Machine-learning estimates for known or invented materials (not first-principles results).

| compound | symmetry | method | remark | ω_max(Γ) [cm^-1] |
|---|---|---|---|---|
| triclinic zinc hydroxyphosphate (Zn2(PO4)(OH)) | P1, No. 1 | ML-r²SCAN | without LO-TO splitting | 3664 |
| rhombohedral ScFeF6 | R-3, No. 148 | ML-r2SCAN+U | without LO-TO splitting | 621 |
| orthorhombic ZnFeGeO4 | Imma, No. 74 | ML-r2SCAN+U | without LO-TO splitting | 705 |
| orthorhombic BeGeAs2 | Pca2_1, No. 29 | ML-r2SCAN+rVV10 | without LO-TO splitting | 550 |
| rhombohedral Y4MnZn2Ru | R3m, No. 160 | ML-r²SCAN | without LO-TO splitting | 208 |
| monoclinic TeO(N2O7) | C2/m, No. 12 | ML-r2SCAN+rVV10 | without LO-TO splitting | 1823 |
| rhombohedral K3AgSn2O6 | R-3, No. 148 | ML-r2SCANh | without LO-TO splitting | 580 |
| monoclinic CrN2O8 | C2/c, No. 15 | ML-r2SCAN+U | without LO-TO splitting | 1635 |
| tetragonal Ti2In2Ag2PdF14 | P4_2/mnm, No. 136 | ML-r2SCAN+U | without LO-TO splitting | 619 |
| monoclinic strontium yttrium ruthenate (Sr2YRuO6) | C2/m, No. 12 | ML-r2SCAN+U | without LO-TO splitting | 774 |
| tetragonal BaLaMgO2(BO3) | P4bm, No. 100 | ML-r²SCAN | without LO-TO splitting | 1234 |
| C12H12N4 | P21/c | ML-r2SCAN+rVV10 | without LO-TO splitting | 3355 |